RuAl/AlN(000-1) / ML-r2SCAN with HSE06 band edges (remark: this method failed a lab check) / electron barrier height 2.84 eV
Ti3AlN(100) on a LaCuO2(01-12) substrate / ML-r2SCAN+rVV10 with HSE06 band edges (remark: this method failed a lab check) / electron barrier height 1.15 eV
β-(Al0.375Ga0.625)2O3–β-(Al0.625Ga0.375)2O3 heterointerface, strained to β-Ga2O3 (−201) / an ML model of a dielectric-dependent hybrid+SOC (remark: this method failed a lab check) / ΔEc (β-Al1.25Ga0.75O3 relative to β-Al0.75Ga1.25O3) 0.45 eV
Ru3Sc/SiO2 / ML-r²SCAN (remark: a learned potential made the glass; this method failed a lab check) / effective gate work function φm,eff 3.81 eV
amorphous La54Si46 oxide / ML-r2SCAN+rVV10 (remark: a learned potential made the glass) / dens. 4.84 g/cm^3
AgSn (space group No. 11) / ML-r²SCAN / bulk modulus K 68 GPa
BCRuTi (space group No. 129) / ML-HSE06 / estimated band gap 0.00 eV
4H-SiC–Ga0.8La0.2O1.5 interface / ML-r2SCAN with hybrid band edges (remark: a learned potential made the glass; this method failed a lab check) / ΔEc (Ga0.8La0.2O1.5 relative to 4H-SiC) -0.52 eV
amorphous 50.3SiO2·22.7Al2O3·27SrO / ML-r²SCAN (remark: a learned potential made the glass) / dielectric constant κ (static) 7.30
amorphous Ga8As14S78 / ML-HSE06 (remark: a learned potential made the glass) / estimated energy gap excluding band tails 2.50 eV
Ce9Cu5Ge4MgTe25 (space group No. 6) / ML-r²SCAN / conduction-band effective mass 6.1 m_e
Co3H3O7Zn (space group No. 14) / ML-r²SCAN / mh 6.0 m_e
Bi(0001)/RuO2(101) / ML-r2SCAN+rVV10 (remark: this method failed a lab check) / interfacial cleavage energy 0.76 J m-2
GeMn4O12Ru3 (space group No. 204) / ML-HSE06 / estimated band gap 0.34 eV
Bi8Mo3O16Sn6 (space group No. 52) / ML-r2SCAN+rVV10 / bulk modulus K 50.3 GPa
PaRhZn5 (space group No. 123) / ML-r²SCAN / bulk modulus K 110 GPa